Neural-network predictions for materials that may not exist (not simulated directly):

## amorphous Pt65Ba18P11Cr6
ML-r2SCAN results
remark: a learned potential made the glass
ρ: 11.7 g/cm3

## amorphous W72Ge28 oxynitride with 29% N
ML-r²SCAN+rVV10 results
remark: a learned potential made the glass
ρ: 6.4 g/cm3